1. amorphous Bi44Si23Co20Sn13 oxide: ML-r²SCAN (remark: a learned potential made the glass) static dielectric constant 17
2. Al2O3-SiO2-MgO glass (41.4 mol% SiO2 and 15.7 mol% MgO, balance Al2O3): ML-r²SCAN (remark: a learned potential made the glass) static dielectric constant 7.2
3. CaO/P2O5/Y2O3-doped SiO2 glass (11.3 mol% CaO, 6.8 mol% P2O5 and 6.2 mol% Y2O3): ML-r²SCAN (remark: a learned potential made the glass) static dielectric constant 5.8
4. HfO2/Y2O3/TiO2-doped ZrO2 glass (10.6 mol% HfO2, 6.4 mol% Y2O3 and 2.1 mol% TiO2): ML-r²SCAN (remark: a learned potential made the glass) static dielectric constant 23